Learned estimates of DFT results (not first-principles results):

When amorphous La35Zr33Hf32 oxide is calculated with ML-r²SCAN+rVV10 (remark: a learned potential made the glass), the density (d) is 6.95 g/cm³.
When NaSnGaO3 (sodium tin gallium oxide) in Pna21 is calculated with ML-DFT-r2SCAN, the predicted energy band gap is 2.92 eV.